Output of a DFT surrogate for materials that may not exist

[ML-DFT (r2SCAN)] PdAg4Sn in C2/m, (20-1) surface: surface energy σ = 0.91 J/m2